## Sc15Al6SbC11 (Pmmm)
ML-r2SCAN meta-GGA results
calculated density: 3.55 g/cm³

## U3Hf6P10 (P1, #1)
ML-r2SCAN meta-GGA results
remark: probably metallic, and in good metals electrons carry most of the heat
κL,min: 0.774 W/(m K)

## Ti3Co4Sb4 (I-42m, #121)
ML-r2SCAN meta-GGA results
κL,min: 0.97 W/(m K)

## Bi0.53Zr0.47O0.745N0.66 glass
ML-r²SCAN+rVV10 results
remark: a learned potential made the glass
mean bond length ⟨d⟩: 2.255 angstrom